## BaPt3Mg2 [P6/mmm], (30-31) surface
ML-r²SCAN results
work function: 3.29 eV

## Ba$_{4}$Al$_{3}$VO$_{12}$(321) slab [Im$\bar{3}$m, #229]
ML-r²SCAN results
work function: 5.21 eV

## Ag$_{2}$Au$_{2}$Ge(20$\bar{1}$) slab [C2/m, #12]
ML-r²SCAN results
work function: 4.61 eV

## Lu$_{2}$Co$_{3}$Si$_{5}$(010) slab [C2/c, #15]
ML-r²SCAN results
work function: 4.09 eV